a film of NiMnSb(100) on SnSe2(0001) was studied in ML-r²SCAN+rVV10 with HSE06 band edges (remark: this method failed a lab check), where its electron barrier height equals 0.24 eV.